monoclinic Y4P2AsTe [P2/m] by ML-r2SCAN+rVV10 (remark: probably metallic, and in good metals electrons carry most of the heat) -> minimal lattice thermal conductivity (k_min) 0.800 W/mK
monoclinic Y5CuSe4 [C2/m] by ML-r²SCAN (remark: probably metallic, and in good metals electrons carry most of the heat) -> minimal lattice thermal conductivity (k_min) 0.690 W/mK
tetragonal V2CrGa2 [P4/mbm] by ML-r²SCAN (remark: probably metallic, and in good metals electrons carry most of the heat) -> minimal lattice thermal conductivity (k_min) 1.24 W/mK
Cs2OSeCl4 [Cmcm] by ML-r2SCAN+rVV10 -> minimal lattice thermal conductivity (k_min) 0.335 W/mK
Nb2Ga5 [P4/mbm] by ML-r²SCAN (remark: probably metallic, and in good metals electrons carry most of the heat) -> minimal lattice thermal conductivity (k_min) 1.02 W/mK
monoclinic TbGa3Cu4Ag5Au4 [Pm] by ML-r²SCAN (remark: probably metallic, and in good metals electrons carry most of the heat) -> minimal lattice thermal conductivity (k_min) 0.572 W/mK
orthorhombic SiAuIn [Cmcm] by ML-r²SCAN (remark: probably metallic, and in good metals electrons carry most of the heat) -> minimal lattice thermal conductivity (k_min) 0.492 W/mK
C4H6N3NaO6 [P21/c] by ML-r2SCAN+rVV10 -> minimal lattice thermal conductivity (k_min) 1.14 W/mK
triclinic CsZr2Tl3Te6 [P1] by ML-r2SCAN+rVV10 -> minimal lattice thermal conductivity (k_min) 0.252 W/mK
orthorhombic Nd5S7 [Cccm] by ML-r²SCAN (remark: probably metallic, and in good metals electrons carry most of the heat) -> minimal lattice thermal conductivity (k_min) 0.645 W/mK
Mg6ZnRu2O12 [C2/m] by ML-r²SCAN -> minimal lattice thermal conductivity (k_min) 1.83 W/mK
CuCo7 [Cmmm] by ML-r²SCAN (remark: probably metallic, and in good metals electrons carry most of the heat) -> minimal lattice thermal conductivity (k_min) 1.36 W/mK
LaIr2O6 [P-31m] by ML-r²SCAN (remark: probably metallic, and in good metals electrons carry most of the heat) -> minimal lattice thermal conductivity (k_min) 0.93 W/mK
monoclinic K2Mn3(SeO3)4 [C2/c] by ML-r²SCAN -> minimal lattice thermal conductivity (k_min) 0.84 W/mK
tetragonal Fe5Pd7 [P4/mmm] by ML-r²SCAN (remark: probably metallic, and in good metals electrons carry most of the heat) -> minimal lattice thermal conductivity (k_min) 0.94 W/mK
monoclinic V4CuTcO14 [P21] by ML-r2SCAN+U -> minimal lattice thermal conductivity (k_min) 0.92 W/mK